# Properties predicted by machine learning for known or invented materials (not first-principles results)

Formula  Symmetry  Theory  Total infrared intensity [km/mol]
NaS3V  #15  ML-r²SCAN  1644
MnRb2Se2  #8  ML-r2SCAN+rVV10 and HSE06  497
K2Hf6O13  C2/m  ML-r²SCAN  20049
Ca2MgO3  #9  ML-r²SCAN  3601
YSb3O9  Cmcm  ML-r²SCAN  10263
BiMgO(PO4)  P21/c  ML-r2SCAN+U and HSE06  6154
Cs4P2Zn  #34  ML-r2SCAN+rVV10 and r2SCAN  1543
Br3PdRb  #72  ML-r2SCAN+rVV10 and r2SCAN  184
Br3CaRb  #64  ML-r2SCAN+rVV10 and r2SCAN  610
MgPtTeO6  P312  ML-r2SCAN+U and HSE06  5260
AsO28Ra8V7  #9  ML-r²SCAN  23271
HfP2Se6  #146  ML-r2SCAN+rVV10 and r2SCAN  2061
LiLaGeO4  Pnma  ML-r²SCAN  4646
Li2CaGeSe4  I-42m  ML-r²SCAN  2202
Dy14In2O25  #1  ML-r²SCAN  28252
YLaO3  Ibca  ML-r²SCAN  4539
AsCaLiO4  #4  ML-r2SCAN and HSE06  3514
I9Lu2Rb3  #194  ML-r2SCAN+rVV10 and r2SCAN  915
BCu2InSe4  #82  ML-r²SCAN  1657
Ca4O18Sc3Ta3Zn2  #46  ML-r²SCAN  31094
CaCs10EuH2Mn2Si2  #102  ML-r2SCAN+U and HSE06  3438
Cl4F10Rb5VW  #2  ML-PBEsol+U  3612
BaZr2F10  C2/c  ML-r²SCAN  4686
Co4CuGaS8  #216  ML-r²SCAN  710